Estimates for ideal, clean interfaces

With estimated r2SCAN+rVV10, we obtain for Os(0001) on Ta3N5(110) (pseudobrookite structure) (remark: this method failed its lab check) an interfacial cleavage energy of 2.18 J m⁻².
With estimated r2SCAN+rVV10, we obtain for Na₂S₅(001)/Ho₂O₂Se(01-11) a work of separation (WoS) of 0.5 J m⁻².
Calculations on YbHg(110)/ZrSi₂(010) with estimated r2SCAN+rVV10 yield a work of separation (WoS) of 2.35 J m⁻².
Calculations on TaP(101)/PtCoO₂(11-20) with estimated r2SCAN+rVV10 yield a work of separation (WoS) of 2.83 J m⁻².
With estimated r2SCAN+rVV10, we obtain for Pt₂Si(112)/TaO₂(100) a work of separation (WoS) of 1.07 J m⁻².
With estimated r2SCAN+rVV10, we obtain for NbIr₃(110)/TaMoN(001) a work of separation (WoS) of 2.99 J m⁻².
Calculations on Pt(100)/Ca₂Sn(001) with estimated r2SCAN+rVV10 (remark: this method failed a lab check: work of separation) yield a work of separation (WoS) of 3.3 J m⁻².
Calculations on ZnO(0001)A/BAs(111)A with estimated r2SCAN+rVV10 yield a work of separation (WoS) of 3.17 J m⁻².